Values estimated by a neural network for known or invented materials (not simulated directly).

With ML-r²SCAN+rVV10, we obtain for 39Y2O3–37B2O3–24Al2O3 glass (mol%) (remark: a learned potential made the glass) a density of 3.82 g/cm3.
With ML-r²SCAN+rVV10, we obtain for 71SiO2–18.7B2O3–5.2P2O5–5.2Li2O glass (mol%) (remark: a learned potential made the glass) a density of 2.15 g/cm3.
With ML-r2SCAN, we obtain for K3Si17As13 (space group Pnnm) a direction-averaged coefficient of linear thermal expansion (CLTE) at room temperature of 11.7 10⁻⁶/K.
Calculations on Sb(0001) on Zr-ended CaZrO3(010) (orthorhombic perovskite structure) with ML-r²SCAN+rVV10 with HSE06 band edges yield a φBn of 3.02 eV.
Calculations on Ba2CdO4 (space group P21/c) with ML-r2SCAN yield a bulk modulus K of 67 GPa.
Calculations on the (01-12) Rb3MgAlSnO6 surface (space group P3) with ML-r2SCAN yield an ionization potential (IP) of 3.67 eV.
With ML-HSE06, we obtain for CsKAc2Ge2S8 (space group P-1) an estimated VBM–CBM gap of 3.51 eV.
Calculations on the (10-10) Zn2SI2 surface (space group P3m1) with ML-r²SCAN+rVV10 yield a γ_surf of 0.27 J m⁻².
Calculations on 54ZnO–40.2SiO2–5.8P2O5 glass (mol%) with ML-r²SCAN with HSE06's shift (remark: a learned potential made the glass; this method failed a lab check) yield an estimated Tauc-plot optical bandgap of 4.30 eV.
With ML-r²SCAN+rVV10 with HSE06 band edges, we obtain for the HfSi(110)/Ba2ZnO3(001) interface, fit 3 (remark: this method failed a lab check) a φBn of 1.05 eV.
Calculations on the Cu–Hg exchange defect in Cu2HgSiY4 (space group Pmn21) (charge: 0) with ML-r2SCAN yield a ΔE for site exchange of a nearby atom pair of 0.09 eV.
Calculations on platinum in gold at 750 K with ML-r2SCAN yield a free energy change per solute atom on segregation from the bulk to grain boundaries of -0.06 eV.
With ML-r2SCAN, we obtain for V3GaC2 (space group P63/mmc) an estimated VBM–CBM gap of 0.00 eV.
With ML-r2SCAN, we obtain for Rb4Bi2O5 (space group Cm) a CBM effective mass of 1.65 m_e.
With ML-r²SCAN+rVV10, we obtain for BaCa3S4 (space group Cmmm) a mh* of 0.87 m_e.
Calculations on O migration by the vacancy mechanism in BaSnO3 (space group Pm-3m) (charge: -2, path: the easiest) with ML-r²SCAN on a learned potential's paths yield a migration energy ΔEm of 0.85 eV.
With ML-r2SCAN, we obtain for 66.7Ta2O5–33.3SnO2 glass (mol%) (remark: a learned potential made the glass) a static dielectric constant of 17.6.
With ML-HSE06, we obtain for Rb3In3SnO8 (space group R-3m) a high-frequency dielectric constant of 3.34.
Calculations on the PdCoO2/SiGe(100) interface with ML-r2SCAN yield a γ_int of -3.92 J m⁻².
With ML-PBEsol, we obtain for RhPd2Pt8 (space group C2/m) a formation energy of -0.02 eV atom⁻¹.
With ML-r2SCAN, we obtain for the (10-12) LaYMg2Ga2 surface (space group P-3m1) a γ_surf of 1.00 J m⁻².
With ML-r²SCAN+rVV10, we obtain for the CoGe2(110)/Ba3Nb2O8(01-12) interface (remark: this method failed a lab check) a W_sep of 0.91 J m⁻².
With ML-RPBE, we obtain for the (111) surface of Fe2CrAl (space group Fm-3m) a *CO adsorption energy ΔE from RPBE of -1.91 eV.
Calculations on BaGa2Se4 (space group I422) with ML-r²SCAN+rVV10 yield a CBM effective mass of 0.36 m_e.